ML-r2SCAN+rVV10 gives the (001) facet of monoclinic Rb3AlAs2 (rubidium aluminum arsenide) (#15) an isotropic surface stress f (tensile positive) of 0.30 N/m. ML-r2SCAN+rVV10 predicts that the (100) facet of cubic Sn9Sb2Te5Se7 (#225) has an isotropic surface stress f (tensile positive) of 0.09 N/m. ML-r2SCAN gives the (10-10) facet of hexagonal Sr3InRu2O9 (strontium indium ruthenium oxide) (#194) an isotropic surface stress f (tensile positive) of 0.63 N/m. ML-r2SCAN gives the (20-1) facet of monoclinic Cr3Te4 an isotropic surface stress f (tensile positive) of 0.77 N/m. ML-r2SCAN gives the (001) surface of LiLaO2 (I41/amd) an isotropic surface stress f (tensile positive) of 0.93 N/m. ML-r2SCAN predicts that the (21-30) facet of hexagonal K12OS5 (#189) has an isotropic surface stress f (tensile positive) of 0.20 N/m. ML-r2SCAN gives the (100) surface of Nb4SnSb2 (I4/mcm) an isotropic surface stress f (tensile positive) of 1.40 N/m. ML-r2SCAN predicts that the (0001) facet of hexagonal NdB3N4 (#190) has an isotropic surface stress f (tensile positive) of 0.62 N/m.